Estimates for ideal, clean interfaces

Within ML-r2SCAN+rVV10, cubic CsHgF3 (100) covered by rutile RuO2 (110) (remark: this method failed a lab check: work of separation) is found to have a W_sep of 1.33 J m⁻².
rhombohedral AgInO2 (01-12) covered by cubic Ag2O (110) was studied in ML-r2SCAN+rVV10, where its W_sep equals 1.34 J m⁻².
cementite-type Cr3C (010) covered by hexagonal Ti2InN (0001) was studied in ML-r2SCAN+rVV10, where its W_sep equals 5.97 J m⁻².
Within ML-r2SCAN+rVV10, I4/mmm Ca4Sb2O(001) on Pm-3m Ca3SnO(100) is found to have a W_sep of 0.9 J m⁻².
Within ML-r2SCAN+rVV10, cubic Co2MnSi (110) covered by fcc Ag (100) is found to have a W_sep of 2.6 J m⁻².
delafossite CuCrO2 (01-12) covered by cubic InAs (110) was studied in ML-r2SCAN+rVV10, where its W_sep equals 1.02 J m⁻².
monoclinic ZrSe3 (101) covered by tetragonal Pd4Se (001) was studied in ML-r2SCAN+rVV10 (remark: this method failed a lab check: work of separation), where its W_sep equals 1.78 J m⁻².
tetragonal CoPt (001) covered by tetragonal NbAs (001) was studied in ML-r2SCAN+rVV10, where its W_sep equals 4.57 J m⁻².
Within ML-r2SCAN+rVV10, tetragonal V8N (110) covered by fcc Cu (111) is found to have a W_sep of 3.67 J m⁻².
P63/mmc Mg(10-10) on C2/m NbSb2(10-1) was studied in ML-r2SCAN+rVV10, where its W_sep equals 1.19 J m⁻².
Pbam Ti9Se2(010) on I4/mmm TiAl3(001) was studied in ML-r2SCAN+rVV10, where its W_sep equals 2.7 J m⁻².
P42/mnm RuO2(110) on P213 CoSi(110) was studied in ML-r2SCAN+rVV10, where its W_sep equals 2.57 J m⁻².